crystal; method; remark; n-type Schottky barrier [eV]
Pd3Sn in contact with Si(110), with As segregated at the interface; ML-r2SCAN with HSE06 band edges; this method failed a lab check; 0.43